* ML PdS2 on an As(0001) electrode: ML-r2SCAN+rVV10 with HSE06 band edges (remark: this method failed a lab check) n-type barrier height 0.5 eV
* monolayer PtS2 on Ni(100): ML-r2SCAN+rVV10 with HSE06 band edges (remark: this method failed a lab check) n-type barrier height 1.3 eV
* ML InSe on a TiSe2 electrode: ML-r2SCAN+rVV10 with HSE06 band edges (remark: this method failed a lab check) n-type barrier height 1.3 eV
* ML MoSi2N4 on an Al(110) electrode: ML-r2SCAN+rVV10 with HSE06 band edges (remark: this method failed a lab check) n-type barrier height 0.2 eV
* ML BiOBr on a Cu3Au(111) electrode: ML-r2SCAN+rVV10 with HSE06 band edges (remark: this method failed a lab check) n-type barrier height -0.3 eV
* ML GaS on a Zn(10-10) electrode: ML-r2SCAN+rVV10 with HSE06 band edges (remark: this method failed a lab check) n-type barrier height 0.7 eV
* monolayer PtS2 on Zn(0001): ML-r2SCAN+rVV10 with HSE06 band edges (remark: this method failed a lab check) n-type barrier height 0.7 eV
* monolayer antimonene on ZrN(100): ML-r2SCAN+rVV10 with HSE06 band edges (remark: this method failed a lab check) n-type barrier height 0.5 eV
* ML Bi2Te3 on a Pb(100) electrode: ML-r2SCAN+rVV10 with HSE06 band edges (remark: this method failed a lab check) n-type barrier height -0.7 eV
* ML arsenene on an Y(0001) electrode: ML-r2SCAN+rVV10 with HSE06 band edges (remark: this method failed a lab check) n-type barrier height 1.1 eV
* monolayer ZrNCl on NbSe2: ML-r2SCAN+rVV10 with HSE06 band edges (remark: this method failed a lab check) n-type barrier height 1.1 eV
* ML GaTe on a Ga(010) electrode: ML-r2SCAN+rVV10 with HSE06 band edges (remark: this method failed a lab check) n-type barrier height 0.7 eV
* ML WSSe (Se side down) on an Ir(100) electrode: ML-r2SCAN+rVV10 with HSE06 band edges (remark: this method failed a lab check) n-type barrier height 1.1 eV
* ML ZrSe2 on a Mg(0001) electrode: ML-r2SCAN+rVV10 with HSE06 band edges (remark: this method failed a lab check) n-type barrier height 0.2 eV
* ML WSSe (S side down) on an IrTe2 electrode: ML-r2SCAN+rVV10 with HSE06 band edges (remark: this method failed a lab check) n-type barrier height 0.8 eV
* ML HfSe2 on an In(101) electrode: ML-r2SCAN+rVV10 with HSE06 band edges (remark: this method failed a lab check) n-type barrier height 0.2 eV